Rough figures, taken from calculations and perturbed at random.

When the In0.25Al0.625Ga0.125N–InxGa1−xN (x = 0.0625) heterointerface, (0001) orientation, at the in-plane lattice constant of GaN (remark: this method failed a lab check: barrier for holes) is treated with approximate HSE06 with spin–orbit coupling, the hole barrier from the first layer into the second is -0.2 eV.
Evaluating the hole barrier from the first layer into the second for GaAs/In0.4375Ga0.5625As0.5625P0.4375 on GaAs(001) with approximate HSE06 with spin–orbit coupling gives 0.21 eV.
Next is In0.1875Al0.6875Ga0.125As0.75Sb0.25/In0.625Al0.375As on InP(001), where approximate HSE06 with spin–orbit coupling puts the hole barrier from the first layer into the second at about 0.1 eV.
Note on In0.5625Al0.4375P/InAs on InP(001): hole barrier from the first layer into the second with approximate HSE06 with spin–orbit coupling is about -0.79 eV.
Note that the approximate dielectric-dependent hybrid with spin–orbit coupling hole barrier from the first layer into the second for the KTaO3–YScO3 heterointerface, (001) orientation, at the in-plane lattice constant of SrTiO3 is -0.2 eV.
[approximate HSE06 with spin–orbit coupling] The hole barrier from the first layer into the second for the Al0.4375Ga0.5625As0.625P0.375–InxGa1−xAs (x = 0.125) heterointerface, (110) orientation, at the in-plane lattice constant of GaAs is -0.4 eV.
Within approximate HSE06 with spin–orbit coupling, the hole barrier from the first layer into the second for the GaAs1−xSbx (x = 0.3125)–AlxGa1−xAs (x = 0.3125) heterointerface, (110) orientation, at the in-plane lattice constant of In0.625Al0.375P comes to about 0.57 eV.
For a system consisting of GaAs0.5Sb0.5/AlAs0.4375Sb0.5625 on InP(110), the approximate HSE06 with spin–orbit coupling hole barrier from the first layer into the second is 0.3 eV.
For the hole barrier from the first layer into the second of the GaAs1−xPx (x = 0.4375)–Al0.875Ga0.125As0.4375P0.5625 heterointerface, (001) orientation, at the in-plane lattice constant of GaAs0.1875P0.8125, approximate HSE06 with spin–orbit coupling yields about 0.93 eV.
In this work, the hole barrier from the first layer into the second for the BaHfxGe1−xO3 (x = 0.75)–LaAlxY1−xO3 (x = 0.5) heterointerface, (001) orientation, at the in-plane lattice constant of BaHf0.75Ge0.25O3 at the approximate dielectric-dependent hybrid with spin–orbit coupling level is about -0.46 eV.
In this work, the hole barrier from the first layer into the second for the HgxMg1−xS (x = 0.5)–GaP1−xSbx (x = 0.375) heterointerface, (110) orientation, at the in-plane lattice constant of GaAs at the approximate HSE06 with spin–orbit coupling level is -1.7 eV.
Density functional theory with approximate dielectric-dependent hybrid with spin–orbit coupling puts the hole barrier from the first layer into the second for the β-(AlxGa1−x)2O3 (x = 0.25)–β-Al0.25In0.25Ga1.5O3 heterointerface, (010) orientation, at the in-plane lattice constant of β-Al0.5Ga1.5O3 (remark: this method failed a lab check: barrier for holes) at about -0.1 eV.
Q: What is the approximate HSE06 with spin–orbit coupling hole barrier from the first layer into the second for the In0.8125Al0.1875As0.5P0.5–InxGa1−xP (x = 0.8125) heterointerface, (110) orientation, at the in-plane lattice constant of In0.8125Ga0.1875P? A: about 0.3 eV.
At the approximate HSE06 with spin–orbit coupling level, the hole barrier from the first layer into the second for the AlAs–In0.3125Al0.5Ga0.1875P heterointerface, (001) orientation, at the in-plane lattice constant of GaAs is about 0.38 eV.
If approximate HSE06 with spin–orbit coupling is used for the InAs–AlAs1−xSbx (x = 0.625) heterointerface, (001) orientation, at the in-plane lattice constant of GaSb, the resulting hole barrier from the first layer into the second is about -0.01 eV.
